These calculated values have been blurred a little, so none is exact.

The table lists the approximate r2SCAN rigid work of separation for largely disordered IrLa in contact with a-HfSiO<sub>4</sub>, interfacial oxygen 2 nm⁻² (remark: a learned potential made the glass) as about 2.89 J/m^2.
The approximate r2SCAN data give the rigid work of separation for crystalline Mo3TiC4 on amorphous ZrO2 with 7 O/nm² between them (remark: a learned potential made the glass) as about 3.53 J/m^2.
System: Pt<sub>3</sub>Al in contact with a-SiO<sub>2</sub> (remark: a learned potential made the glass); functional: approximate r2SCAN; rigid work of separation: about 0.73 J/m^2.
Going by approximate r2SCAN, the rigid work of separation for crystalline MoPt in contact with a-ZrO<sub>2</sub>, interfacial oxygen 4.5 nm⁻² (remark: a learned potential made the glass) should be about 3.8 J/m^2.
In the case of the Pt<sub>3</sub>Sn (111)/1L zirconium nitride chloride junction, the unrelaxed W<sub>sep</sub> from approximate r2SCAN+rVV10 is about 0.33 J/m^2.
The rigid work of separation that approximate r2SCAN assigns to Cu<sub>3</sub>Mo in contact with a-ZrO<sub>2</sub> (remark: a learned potential made the glass) is 1.20 J/m^2.
[approximate r2SCAN] The rigid work of separation for Ru3Mn on amorphous HfO2 (remark: a learned potential made the glass) is about 2.34 J/m^2.
Here the rigid work of separation for crystalline titanium carbide in contact with a-Al<sub>2</sub>O<sub>3</sub>, interfacial oxygen 4.5 nm⁻² (remark: a learned potential made the glass) is given by approximate r2SCAN as about 2.7 J/m^2.
Our approximate r2SCAN+rVV10 estimate of the unrelaxed W<sub>sep</sub> for monolayer ZrSe2 on TaN(110) is about 1.3 J/m^2.
If you need the unrelaxed W<sub>sep</sub> for the palladium (110)/1L α-In<sub>2</sub>Se<sub>3</sub> (octahedral indium down) junction, approximate r2SCAN+rVV10 gives about 2.2 J/m^2.
System: Ni<sub>3</sub>Nb in contact with a-ZrO<sub>2</sub> (remark: a learned potential made the glass); functional: approximate r2SCAN; rigid work of separation: 2.6 J/m^2.
Density functional theory with approximate r2SCAN puts the rigid work of separation for crystalline WZrC<sub>2</sub> in contact with a-ZrO<sub>2</sub>, interfacial oxygen 2 nm⁻² (remark: a learned potential made the glass) at 3.94 J/m^2.
Based on approximate r2SCAN, the rigid work of separation for crystalline AlW in contact with a-HfO<sub>2</sub>, interfacial oxygen 7 nm⁻² (remark: a learned potential made the glass) is estimated at about 2.39 J/m^2.
With exchange and correlation described by approximate r2SCAN, the rigid work of separation for largely disordered AgOs on amorphous ZrO2 with 2 O/nm² between them (remark: a learned potential made the glass) is about 2.42 J/m^2.
With approximate r2SCAN+rVV10, the unrelaxed W<sub>sep</sub> for the iridium (111)/1L tin monoxide junction is about 2.30 J/m^2.
In approximate r2SCAN+rVV10, the unrelaxed W<sub>sep</sub> associated with monolayer MoS2 on TiS2 is about 0.02 J/m^2.
Question: For largely disordered IrLu in contact with a-HfO<sub>2</sub>, interfacial oxygen 2 nm⁻² (remark: a learned potential made the glass), what is the rigid work of separation in approximate r2SCAN? Answer: about 4.48 J/m^2.
